ML-RPBE predicts that the (331) surface of cubic ScLa6N8 (space group Fm-3m) has a RPBE ΔE_ads(*H) of -1.4 eV. an ML model of the study of adsorption in HSE06 (starting from r²SCAN's structures) predicts that the (110) surface of monoclinic Cd2Hf3O8 (space group C2/m) has an energy of adsorption of OH from the Heyd–Scuseria–Ernzerhof (HSE06) functional of 1.8 eV. an ML model of the study of adsorption in HSE06 (starting from r²SCAN's structures) predicts that the (310) surface of cubic Zr5Pd14Pt21 (space group F-43m) has an energy of adsorption of CO from the Heyd–Scuseria–Ernzerhof (HSE06) functional of -2.0 eV. ML-r2SCAN gives the (100) surface of monoclinic CoSi6NiP8 (space group Cm) an E_ads(F) from r2SCAN of -1.3 eV. an ML model of the study of adsorption in HSE06 (starting from r²SCAN+rVV10's structures) predicts that the (011) surface of Mg3Zn8Ga3 (space group P2/c) has an energy of hydrogen adsorption with the Heyd–Scuseria–Ernzerhof (HSE06) functional of 0.0 eV. ML-RPBE predicts that the (010) surface of orthorhombic TaRh6Zn5 (space group Cmmm) has a ΔE_ads(CO) at the RPBE level of -1.7 eV. ML-RPBE gives the (111) surface of Hf2Zr7Rh2 (space group C2/m) a RPBE ΔE_ads(*H) of -0.9 eV. an ML model of the study of adsorption in HSE06+D4 (starting from r²SCAN's structures) gives the (02-21) surface of NiAgSn6 (space group R-3) a ΔE_S* (HSE06+D4) of -0.6 eV. ML-RPBE predicts that the (011) surface of orthorhombic Li6Tl3S2N4 (space group P222) has a RPBE ΔE_ads(*H) of -0.9 eV. an ML model of the study of adsorption in HSE06 (starting from r²SCAN's structures) gives the (010) surface of monoclinic Ba5BiPo4O15 (space group C2/m) an energy of hydrogen adsorption with the Heyd–Scuseria–Ernzerhof (HSE06) functional of -1.3 eV. ML-RPBE predicts that the (110) surface of cubic HfNiCuZn (space group F-43m) has a RPBE ΔE_ads(*H) of -0.7 eV. ML-RPBE predicts that the (010) surface of orthorhombic Cr5Al (space group Cmmm) has a RPBE ΔE_ads(*H) of -0.6 eV. ML-r2SCAN gives the (010) surface of monoclinic TlYNbO2 (space group Cm) an E_ads(H) from r2SCAN of -0.7 eV. ML-RPBE gives the (101) surface of orthorhombic SrMnMg (space group Pnma) a ΔE_ads(CH3) at the RPBE level of 0.4 eV. an ML model of the study of adsorption in HSE06+D4 (starting from r²SCAN's structures) gives the (110) surface of orthorhombic AgIrSi2 (space group Pmc21) a CO adsorption energy (HSE06+D4) of -1.3 eV. an ML model of the study of adsorption in HSE06 (starting from r²SCAN+rVV10's structures) predicts that the (010) surface of orthorhombic KTbMnSe3 (space group Cmcm) has an energy of adsorption of CO from the Heyd–Scuseria–Ernzerhof (HSE06) functional of -0.1 eV. ML-RPBE gives the (0001) surface of CuS (space group P-3m1) a ΔE_ads(CO) at the RPBE level of -0.2 eV. ML-RPBE gives the (010) surface of triclinic Hf7Ti14Co3Si5C7 (space group P-1) a RPBE ΔE_ads(*H) of -0.9 eV. an ML model of the study of adsorption in HSE06 (starting from r²SCAN's structures) predicts that the (100) surface of Ga14Si24Ag2Pd7Rh (space group I4mm) has an energy of hydrogen adsorption with the Heyd–Scuseria–Ernzerhof (HSE06) functional of -0.5 eV. ML-RPBE predicts that the (0001) surface of hexagonal Zr5Sn3Ni (space group P63/mcm) has a RPBE ΔE_ads(*H) of -1.0 eV. ML-RPBE predicts that the (130) surface of orthorhombic Pt3Pd2 (space group Cmcm) has a RPBE ΔE_ads(*Cl) of -0.5 eV. ML-RPBE gives the (001) surface of monoclinic La2Fe2C3 (space group C2/m) a ΔE_ads(OH) at the RPBE level of -1.8 eV. ML-RPBE gives the (001) surface of orthorhombic Th3As5S (space group Pmmn) a RPBE ΔE_ads(*H) of 0.1 eV. ML-r2SCAN predicts that the (110) surface of tetragonal Zr4Ni3Al16 (space group P4/mmm) has an E_ads(H) from r2SCAN of -0.7 eV. ML-RPBE gives the (0001) surface of trigonal InZr3Te6 (space group P-31m) a RPBE ΔE_ads(*H) of 0.8 eV. ML-r2SCAN gives the (110) surface of ZnPt (space group Pm-3m) a r²SCAN adsorption energy of CO of -1.5 eV. ML-r2SCAN predicts that the (001) surface of tetragonal RuMo2Sn7 (space group I4/mmm) has an E_ads(N) from r2SCAN of 0.5 eV. an ML model of the study of adsorption in HSE06+D4 (starting from r²SCAN's structures) predicts that the (010) surface of monoclinic Ba2MgCd2Te5 (space group Cc) has a ΔE_H* (HSE06+D4) of 1.1 eV. ML-r2SCAN gives the (001) surface of tetragonal Ta2Ti2Cd2Pt3W3 (space group P4/nmm) a r²SCAN adsorption energy of CH3 of 0.8 eV. an ML model of the study of adsorption in HSE06 (starting from r²SCAN's structures) gives the (110) surface of tetragonal W5As4 (space group I4/m) an energy of hydrogen adsorption with the Heyd–Scuseria–Ernzerhof (HSE06) functional of -0.2 eV. ML-r2SCAN gives the (111) surface of cubic Cu6CrO8 (space group Fm-3m) an E_ads(H) from r2SCAN of -1.5 eV. ML-r2SCAN gives the (11-20) surface of rhombohedral ZnInAsTe (space group R3m) a r²SCAN adsorption energy of CO of -0.4 eV.